# Output of a DFT surrogate for materials that may not exist

- Ba2 F18 Zn7 in #2: ML-r2SCAN+U mean sound speed 2.76 km s⁻¹
- As1 La2 P1 Pd2 in #187: ML-DFT-r2SCAN interband part of Im ε(ω) at a photon energy of 2 eV 19.8